| compound | space group | system | method | result |
|---|---|---|---|---|
| La6Cu2Au | Immm | - | ML-r²SCAN, quasi-harmonic to first order | direction-averaged linear expansion coefficient αL(300 K) computed with the r2SCAN functional 12 10⁻⁶/K |
| Ni2Ga3/6H-SiC(0001) | - | - | ML-r²SCAN | interfacial energy γ 1.9 J/m^2 |
| Tl2SnZrSe4 | C2/c, No. 15 | (001) face | ML-r²SCAN | surface formation energy 0.2 J/m^2 |
| CeAgSn | P63mc, No. 186 | - | ML-r²SCAN | formation enthalpy -0.6 eV/atom |